# Predictions of a model fitted to DFT for possibly hypothetical materials

Compound, Space group, Theory, Bulk resistivity × electron mean free path [×10⁻¹⁶ Ω m²]
orthorhombic HfB (hafnium monoboride), #62, ML-r2SCAN, 11.9
orthorhombic TiAl3Ga3P3Ru9, #65, ML-r2SCAN, 19.0
cubic ordered Ca3Al0.5Ga3.5Ag4, #225, ML-r2SCAN, 19.7
hexagonal yttrium thorium carbide Y3ThC2, #194, ML-r2SCAN, 29.5
Ga3Hg12Te5S9, Cm, ML-r²SCAN+rVV10, 106
orthorhombic W-Fe-Cu compound WFe2Cu, #47, ML-r2SCAN, 12.2
SrMn3SiSn3Ir3, P1, ML-r2SCAN, 34.1
cubic La-Ga-Sn-Bi compound La4GaSn3Bi8, #215, ML-r²SCAN+rVV10, 22.6
Fe2Cu2InO4Te2, I4/mmm, ML-r²SCAN+rVV10, 39.0
La3Ta4In2, C2/m, ML-r2SCAN, 23.0
orthorhombic Zr-Ti-Pt compound ZrTi2Pt, #63, ML-r2SCAN, 18.2
tetragonal niobium nickel silicide NbNi2Si, #139, ML-r2SCAN, 12.5